According to ML-r2SCAN+rVV10, amorphous Ge10Si10Se80 (remark: a learned potential made the glass) has a Young's modulus E of 12.0 GPa.
At the ML-r2SCAN+rVV10 level, SiO₂-Al₂O₃-MgO glass (19 mol% Al₂O₃ and 10.7 mol% MgO, balance SiO₂) (remark: a learned potential made the glass) shows a Young's modulus E of 84 GPa.
According to ML-r2SCAN+rVV10, Se₆₅Sn₂₀As₁₅ glass (remark: a learned potential made the glass) has a Young's modulus E of 18.6 GPa.
According to ML-r2SCAN+rVV10, amorphous Ba52Ni48 oxide (remark: a learned potential made the glass) has a Young's modulus E of 45.6 GPa.
According to ML-r2SCAN+rVV10, amorphous Si50Y50 oxide (remark: a learned potential made the glass) has a Young's modulus E of 93 GPa.
At the ML-r2SCAN+rVV10 level, Se₆₀Sb₃₅Ge₅ glass (remark: a learned potential made the glass) shows a Young's modulus E of 18.6 GPa.
According to ML-r2SCAN+rVV10, amorphous Ti82Ga12Hf6 oxide (remark: a learned potential made the glass) has a Young's modulus E of 125 GPa.
According to ML-r2SCAN+rVV10, amorphous Ag74Ga16W10 oxide (remark: a learned potential made the glass) has a Young's modulus E of 60 GPa.
According to ML-r2SCAN+rVV10, Al₂O₃/Ga₂O₃-doped Ta₂O₅ glass (15 mol% Al₂O₃ and 6 mol% Ga₂O₃) (remark: a learned potential made the glass) has a Young's modulus E of 92 GPa.
At the ML-r2SCAN+rVV10 level, Te₆₀Se₃₅Ge₅ glass (remark: a learned potential made the glass) shows a Young's modulus E of 17.4 GPa.
At the ML-r2SCAN+rVV10 level, As₀.₁P₀.₉ glass (remark: a learned potential made the glass) shows a Young's modulus E of 28.8 GPa.
According to ML-r2SCAN+rVV10, Se₇₀Al₁₈In₁₂ glass (remark: a learned potential made the glass) has a Young's modulus E of 25.2 GPa.
According to ML-r2SCAN+rVV10, amorphous W50Sn36Se14 oxide (remark: a learned potential made the glass) has a Young's modulus E of 51.9 GPa.
According to ML-r2SCAN+rVV10, HfO₂-SiO₂-BaO glass (28 mol% SiO₂ and 24 mol% BaO, balance HfO₂) (remark: a learned potential made the glass) has a Young's modulus E of 80 GPa.
At the ML-r2SCAN+rVV10 level, amorphous Si86N14 at 2.411 g/cm³ (remark: a learned potential made the glass) shows a Young's modulus E of 128 GPa.
At the ML-r2SCAN+rVV10 level, Si₀.₇Ti₀.₃O₂ glass (remark: a learned potential made the glass) shows a Young's modulus E of 64 GPa.